{"formula": "Si0.28125Ge0.71875/Al0.5Ga0.5As0.25Sb0.75 on Ge(110)", "xc": "ML-HSE06 + spin-orbit coupling", "remark": "this method failed a lab check", "conduction band step from Si0.28125Ge0.71875 to Al0.5Ga0.5As0.25Sb0.75 [eV]": -0.1}
{"formula": "interface between ScNiSi and GaN (0001)", "xc": "ML-r2SCAN with HSE06 band edges", "remark": "this method failed a lab check", "E_c − E_F at the interface [eV]": 1.0}